# Properties predicted by machine learning for real and hypothetical materials

ML-r2SCAN run on face-centered cubic rhodium metal, selenium dissolved at low concentration finished: heat of solution from its element = 1.02 eV
ML-HSE06 run on ordered Al2CSe0.5S0.5 (I-4), vanadium substituting for carbon (remark: further charges may be stable) finished: transition level above valence band (+1/0) = 1.34 eV
ML-HSE06 run on SrGa2As2 (P2/m), S on As's site (remark: further charges may be stable) finished: transition level above valence band (0/-1) = 0.84 eV
ML-r2SCAN+D4 run on Ti2Se3 (C2/m), (010) surface finished: work function = 4.71 eV
ML-HSE06 run on ordered K2.5Li0.5I2 (I4/m) finished: predicted band gap = 2.07 eV
ML-r2SCAN run on Ag6Mo2O7IF3 (P3m1) (remark: without LO-TO splitting) finished: highest zone-center phonon = 863 cm⁻¹
ML-r2SCAN with HSE06's shift run on amorphous Hf57Ta28Al15 oxide (remark: a learned potential made the glass; this method failed a lab check) finished: predicted Tauc gap = 4.96 eV
ML-r2SCAN and HSE06 run on CaAl2GeO6 (P21/c) finished: static dielectric constant = 9.7
ML-r2SCAN+rVV10 run on bilayer of TaMnTe3 (remark: this method failed a lab check) finished: work of separation = 0.327 J/m²
ML-r2SCAN run on RhIn deposited on zinc oxide (000-1) finished: interface energy = 1.24 J/m²
ML-r2SCAN+rVV10 run on La7Mg7Sc7Sb2O31 (P1) finished: predicted band gap = 3.14 eV
ML-r2SCAN run on technetium (Tc) (P63/mmc), molybdenum dissolved at low concentration finished: heat of solution from its element = -0.18 eV
ML-r2SCAN+rVV10 run on RbCeHgSe3(1 0 -1) surface (Cc), from the bulk band edges finished: ionization energy = 3.92 eV
ML-r2SCAN+rVV10 run on copper(001) on top of calcium titanate (100) (orthorhombic perovskite type) (remark: this method failed a lab check) finished: work of separation = 1.05 J/m²
ML-r2SCAN+rVV10 run on amorphous Si47Al27W19Ti7 oxide (remark: a learned potential made the glass) finished: Young's modulus = 59 GPa
ML-r2SCAN run on Ca2La2Co (P4/mmm) finished: formation energy = 0.05 eV per atom